formula & symmetry & functional & result \\
\hline
La8Mg7Sn16PdAu32 & R3m & ML-r2SCAN meta-GGA & real dielectric function ε$_{1}$(633 nm) -5.4 \\
Co$_{2}$RuSi$_{2}$ & P4$_{2}$/m, no. 84 & ML-r2SCAN meta-GGA & reflectance at a wavelength of 650 nm 49.4 % \\
ZnAg$_{4}$Sc & F$\bar{4}$3m, no. 216 & ML-r2SCAN meta-GGA & mean ε2 over 800–2500 nm (interband only, no Drude term) 42.4 \\
YRaNaO$_{3}$ & Cmcm, no. 63 & ML-r²SCAN + SOC & spin splitting ΔE$_{VB}$ 0.00 meV \\